Source of all values: a machine-learned model estimating the named method's output, not calculations or measurements. Some random noise has been added.

If you need the defect-pair binding energy for the first-neighbour pair formed by the C_S substitutional defect and one Ta atom in place of a host W atom in monolayer WS2 (remark: all defects neutral), surrogate HSE06 gives 0.7 eV.
Note that the surrogate HSE06 stepwise interstitial binding energy for the F_i defect trapped by a cluster of one N substituted next to a vacancy in Si (Fd-3m) (remark: all defects neutral) is 2.98 eV.
Using surrogate r2SCAN, we find that the dopant segregation energy for Ga on a host lattice site at the boundary between Si(001) and a film of BaSi6 (remark: an idealized interface) is about -0.71 eV.
Estimated defect-pair binding energy (all species neutral, positive for attraction) for the S-on-O substitution paired with one Cl atom in place of a host O atom at nearest-neighbour distance in rock-salt MgO (surrogate HSE06): about 0.1 eV.
According to surrogate r2SCAN+rVV10, the separation energy per unit area (after relaxation, impurity kept on the side that minimizes the energy) for an interface holding an amount of F equivalent to 0.44 ML between TiN(001) and α-MoB-type MoB(112) (remark: this method has passed no lab check, and failed one on pairs that react) equals about 1.0 J/m2.
For the LaOs2/Si(111) heterointerface hosting an interstitial Ru atom (remark: an idealized interface), we find the surrogate r2SCAN best-site segregation energy to be -2.2 eV.
With exchange and correlation described by surrogate r2SCAN+rVV10, the work of adhesion (energy per area to part the interface into relaxed surfaces, leaving the impurity where the energy is lower) for an interface holding 2.0e14 B atoms per square centimetre between Cr(110) and Ta2O5(111) (B-type pentoxide structure) (remark: this method failed a lab check: a work of adhesion's change between two substrates) is 1.63 J/m².
We consider a defect pair in SiGe (F-43m) with interstitial Pd next to W on the Ge sublattice, for which the surrogate HSE06 association energy (energy released on pairing, with all species neutral) is about 1.3 eV.
The best-site segregation energy (interface minus semiconductor interior) that surrogate r2SCAN assigns to one Fe atom in an interstitial position at the buried interface of Ag-covered Ge(111) (remark: an idealized interface) is -1.04 eV.
Next is a complex of substitutional Sb on the Se site and a single H atom replacing Se at nearest-neighbour separation in bulk 2H-WSe2, where surrogate HSE06 puts the pair binding strength (energy by which the neutral pair lies below its separate neutral constituents) at 0.6 eV.
Density functional theory with surrogate r2SCAN puts the work of adhesion (energy per area to part the interface into relaxed surfaces, leaving the impurity where the energy is lower) for a film of In(101) on B-ended MgB2(0001) (aluminium diboride structure) with Zr at an areal density of 6.8 nm^-2 at the interface (remark: not checked against measurements) at about 2.37 J/m².
The entry for the vanadium interstitial in the first coordination shell of one H atom in an interstitial position in orthorhombic Si2N2O records the surrogate HSE06 pair dissociation energy (energy needed to split the neutral pair into isolated neutral defects) as about 2.3 eV.
Going by surrogate HSE06, the neutral-interstitial binding energy for one Sc atom in an interstitial position bound to the As4V cluster in Si should be 2.1 eV.
For a dopant-vacancy complex of composition Be2V in silicon, we find the surrogate HSE06 total association energy (energy released when the vacancy and all dopants come together, all species neutral) to be 3.0 eV.
Estimated relaxed work of adhesion for an overlayer of Pd(111) on Pt-ended delafossite-type PtCoO2(0001) with an amount of O equivalent to 3/4 ML at the buried interface (remark: not checked against measurements) (surrogate r2SCAN): 2.6 J/m2.
Surrogate HSE06 | a complex of substitutional Li and Sr occupying one Ge site at nearest-neighbour separation in Ge (Fd-3m) | binding energy (cost of moving the two defects far apart, all species neutral) | 2.9 eV
The surrogate r2SCAN+rVV10 work of separation (relaxed, with the impurity staying on whichever surface gives the lower energy) for the Pt(001)/monoclinic tungsten trioxide-type WO3(001) interface with N at a coverage of 1/4 ML (remark: this method failed a lab check: a work of adhesion's change between two substrates) is about 0.71 J/m2.
